{"formula": "Ba2Mn(PO4)2", "sg": "P2_1/c", "xc": "ML-r2SCAN+U", "energy change from FM to the most stable non-FM ordering [meV per magnetic atom]": -3}
{"formula": "Eu2Mg2GeSb", "sg": "P3m1", "xc": "ML-r2SCAN", "intensity reflection coefficient at 450 nm [%]": 46}
{"formula": "MgLa2W", "sg": "P4/mmm", "xc": "ML-r2SCAN", "ε2^inter(0.5 eV)": 69}
{"formula": "hexagonal LaGa2(0001) on a hexagonal Sr(0001) substrate, coincidence cell 2", "xc": "ML-r2SCAN+rVV10", "contact potential across the interface [eV]": 1.9}